- non-crystalline Mg–La–Zr–Hf–O (17.5 at.% Mg, 9.4 at.% La, 9.4 at.% Zr, 4.5 at.% Hf and 59.3 at.% O): ML-r2SCAN+rVV10 (remark: a learned potential made the glass) density 5.46 g/cm³
- non-crystalline B–Sr–Zr–Al–O (14.3 at.% B, 11.9 at.% Sr, 7.4 at.% Zr, 7.4 at.% Al and 59.1 at.% O): ML-r2SCAN+rVV10 (remark: a learned potential made the glass) density 3.72 g/cm³
- a-ZrFeMg (atomic ratio Zr:Fe:Mg = 44:33:23): ML-r2SCAN meta-GGA (remark: a learned potential made the glass) density 5.58 g/cm³
- non-crystalline MgSbSe (atomic ratio Mg:Sb:Se = 14:46:40): ML-r2SCAN+rVV10 (remark: a learned potential made the glass) density 5.20 g/cm³
- non-crystalline Te–Ge–Si–La–O (17.9 at.% Te, 6.4 at.% Ge, 6.4 at.% Si, 3 at.% La and 66.2 at.% O): ML-r2SCAN+rVV10 (remark: a learned potential made the glass) density 4.87 g/cm³
- a-FeNiB (atomic ratio Fe:Ni:B = 52:29:19): ML-r2SCAN meta-GGA (remark: a learned potential made the glass) density 7.72 g/cm³
- amorphous Hf42In26Sr24Sn8 oxide: ML-r2SCAN+rVV10 (remark: a learned potential made the glass) density 7.23 g/cm³
- non-crystalline Hf–Zr–Ta–Ge–O (13.9 at.% Hf, 9 at.% Zr, 6.1 at.% Ta, 3.2 at.% Ge and 67.7 at.% O): ML-r2SCAN+rVV10 (remark: a learned potential made the glass) density 7.56 g/cm³